Estimated by a model fitted to DFT

monoclinic HfO2 in P21/c, substitutional tungsten on the hafnium sublattice paired with tungsten substituting for hafnium
functional: estimated HSE06
remark: shallow levels aren't counted
transition level for +2/+1 relative to the VBM: 3.28 eV